None of the values below was calculated or measured; each is a machine-learned estimate of what the named method would yield. Some random noise has been added.

Question: For the CuPd(110)/β-YF3-type YF3(001) boundary decorated with 10.3 atoms of H per square nanometre (remark: this method failed a lab check: a work of adhesion's change between two substrates), what is the relaxed work of separation (cost per unit area of detaching the film, with the impurity on the more favourable face) in ML-r2SCAN+rVV10? Answer: 0.53 J/m².
Note on a complex of Mn occupying one Si site and Cu at a site normally held by Si at nearest-neighbour separation in SiGe, ordered as zinc blende (the real alloy is random): complex binding energy (sum of the two neutral formation energies minus that of the neutral pair) with ML-HSE06 is 0.63 eV.
If you need the neutral complex binding energy for the nearest-neighbour configuration of an extra Au atom between lattice sites and substitutional As on the Sb site in GaSb (F-43m), ML-HSE06 gives 0.18 eV.
The relaxed work of separation (cost per unit area of detaching the film, with the impurity on the more favourable face) that ML-r2SCAN+rVV10 assigns to the Ni(111)/ZrO2(001) (baddeleyite structure) junction incorporating H at 0.47 monolayer coverage (remark: this method failed a lab check: a work of adhesion's change between two substrates) is 1.0 J/m2.
